README: all listed values are machine-learned estimates of what the stated method would give and should not be cited as calculations or measurements. Some random noise has been added.

In the surrogate r2SCAN description of an overlayer of Ag(111) on SrO-ended cubic perovskite-type SrTiO3(001) with 5.5e14 Zr atoms per square centimetre at the buried interface (remark: not checked against measurements), the interfacial work of separation (both surfaces relaxed, impurity retained by the one that binds it more strongly) is 2.1 J/m2.
Using surrogate HSE06, we find that the binding energy (drop in energy from two distant neutral defects to one neutral pair) for substitutional Zr on the Ge site directly beside an interstitial C atom in SiGe (F-43m) is 2.7 eV.
The surrogate HSE06 functional places the neutral-pair binding energy (positive when the pair is more stable than its separate neutral parts) for Sb substituting for Si as a nearest neighbour of Hf substituting for Si in ZrSiO4 at 0.16 eV.
The entry for an overlayer of V(110) on rhombohedral perovskite-type LaAlO3(11-20) with a sheet density of 9.9e14 F atoms per cm² at the buried interface (remark: not checked against measurements) records the surrogate r2SCAN work of separation as 1.3 J/m2.
Entry for the nearest-neighbour pair of substitutional W on the Ge site and substitutional vanadium on the Ge site in SiGe, ordered as zinc blende (the real alloy is random): surrogate HSE06 pair binding energy (neutral charge states, negative if unbound) = 1.4 eV.
In this work, the impurity-modified work of separation for a film of NiAl(110) on Al-ended 211 MAX-type Ti2AlC(0001) with 0.19 ML of Cr at the interface (remark: not checked against measurements) at the surrogate r2SCAN level is about 2.8 J/m².
The surrogate r2SCAN+rVV10 relaxed separation work for the Al(111)-on-B-ended ZrB2(0001) (aluminium diboride structure) interface carrying C at 0.22 monolayer coverage (remark: this method has passed no lab check, and failed one on pairs that react) is about 3.3 J/m².
[surrogate r2SCAN] The segregation energy (negative when the best interface site is more stable than a site inside the semiconductor) for a single Ti interstitial at the plane of contact between LaGe and Si(001) (remark: an idealized interface) is -1.17 eV.
At the surrogate r2SCAN level, the interface segregation energy (referenced to the dopant inside the semiconductor, negative if the best interface site attracts it) for an interface between LaPd3 and Si(001) containing Bi occupying one Si site (remark: an idealized interface) is about -1.5 eV.
If surrogate r2SCAN+rVV10 is used for an overlayer of Cr(110) on Pb-ended tetragonal perovskite-type PbTiO3(100) with 1.2e15 atoms/cm² of B at the buried interface (remark: this method failed a lab check: a work of adhesion's change between two substrates), the resulting relaxed adhesion energy (work per area to split the interface, minimized over which surface keeps the impurity) is 1.6 J/m2.
Method: surrogate r2SCAN; property: segregation energy; structure: substitutional Al on the Si site at an interface site in the amorphous Zr0.7La0.3O1.85/Si(001) stack (remark: an idealized interface; a learned potential made the glass); value: -1.4 eV.
